A fitted model's guesses for known or invented materials (not simulated directly)

With ML-r2SCAN with HSE06 band edges, we obtain for In vacancy in AuIn5Se4S4 [Cmm2] (in the growth that favours it most) (remark: further charges may be stable) an E$_{form}$ (E$_F$ at midgap) of 1.85 eV. With ML-r2SCAN+rVV10 with HSE06 band edges, we obtain for the B$_{i}$ defect in rhombohedral ordered Mg$_{0.5}$Cd$_{0.5}$S [R3m, rhombohedral] (in the growth regime where the defect forms most readily) (remark: further charges may be stable) an E$_{form}$ (E$_F$ at midgap) of 3.41 eV. Calculations on the H$_{i}$ defect in monoclinic Ga$_4$SnO$_8$ [C2/m, monoclinic] with an ML model of the study of a defect (r2SCAN, against HSE06's band edges) (remark: further charges may be stable) yield a ΔE$_f$ of the defect at midgap under optimal growth conditions for its formation of -0.32 eV. With ML-r2SCAN+rVV10 with HSE06 band edges, we obtain for the K$_{Ba}$ defect in monoclinic BaGeSiSe$_4$ [P2$_1$/m, monoclinic] (in the growth regime where the defect forms most readily) (remark: further charges may be stable) an E$_{form}$ (E$_F$ at midgap) of -0.17 eV. With ML-r2SCAN with HSE06 band edges, we obtain for the V$_{Al}$ defect in monoclinic As$_4$Al [Cm, monoclinic] (in the growth regime where the defect forms most readily) (remark: further charges may be stable) an E$_{form}$ (E$_F$ at midgap) of 1.69 eV. Calculations on the Sc$_{S}$ defect in monoclinic Na$_3$Sc$_2$SbS$_6$ [C2/m, monoclinic] (in the growth regime where the defect forms most readily) with ML-r2SCAN+rVV10 with HSE06 band edges (remark: further charges may be stable) yield an E$_{form}$ (E$_F$ at midgap) of 4.49 eV. Calculations on interstitial H in SiAsTe3 [R-3] (in the growth that favours it most) with ML-r2SCAN+rVV10 with HSE06 band edges (remark: further charges may be stable) yield an E$_{form}$ (E$_F$ at midgap) of 1.25 eV. With ML-r2SCAN with HSE06 band edges, we obtain for the V$_{Hf}$ defect in rhombohedral Zn$_2$HfO$_4$ [R-3m, rhombohedral] (in the growth regime where the defect forms most readily) (remark: further charges may be stable) an E$_{form}$ (E$_F$ at midgap) of 4.77 eV. Calculations on the H$_{i}$ defect in tetragonal Rb$_4$U$_5$O$_{15}$ [P4/mmm, tetragonal] with an ML model of the study of a defect (r2SCAN, against HSE06's band edges) (remark: further charges may be stable) yield a ΔE$_f$ of the defect at midgap under optimal growth conditions for its formation of 0.42 eV. With an ML model of the study of a defect (r2SCAN, against HSE06's band edges, with one trapped carrier's self-interaction removed), we obtain for the Te$_{Ba}$ defect in hexagonal BaS [P6$_3$mc, hexagonal] (remark: further charges may be stable) a ΔE$_f$ of the defect at midgap under optimal growth conditions for its formation of 1.77 eV. With ML-r2SCAN with HSE06 band edges, we obtain for the Sn$_{As}$ defect in tetragonal SrCaAsF [P4/nmm, tetragonal] (in the growth regime where the defect forms most readily) (remark: further charges may be stable) an E$_{form}$ (E$_F$ at midgap) of 0.94 eV. Calculations on the Al$_{Zn}$ defect in orthorhombic ordered Mg$_{0.25}$Zn$_{0.75}$O [Pmn2$_1$, orthorhombic] (in the growth regime where the defect forms most readily) with ML-r2SCAN with HSE06 band edges (remark: further charges may be stable) yield an E$_{form}$ (E$_F$ at midgap) of -1.00 eV. Calculations on the Ta$_{Zr}$ defect in trigonal CuZr$_2$N$_3$ [P3m1, trigonal] with an ML model of the study of a defect (r2SCAN, against HSE06's band edges) (remark: further charges may be stable) yield a ΔE$_f$ of the defect at midgap under optimal growth conditions for its formation of 0.59 eV. With ML-r2SCAN with HSE06 band edges, we obtain for the Se$_{Cd}$ defect in orthorhombic BeCdSeS [Pna2$_1$, orthorhombic] (in the growth regime where the defect forms most readily) (remark: further charges may be stable) an E$_{form}$ (E$_F$ at midgap) of 1.62 eV. With an ML model of the study of a defect (r2SCAN, against HSE06's band edges), we obtain for the H$_{i}$ defect in orthorhombic Sr$_4$AlTaO$_8$ [Cmmm, orthorhombic] (remark: further charges may be stable) a ΔE$_f$ of the defect at midgap under optimal growth conditions for its formation of 0.97 eV. With ML-r2SCAN+rVV10 with HSE06 band edges, we obtain for the Ag$_{i}$ defect in chalcopyrite AgGaTe$_2$ (in the growth regime where the defect forms most readily) (remark: further charges may be stable) an E$_{form}$ (E$_F$ at midgap) of 1.09 eV.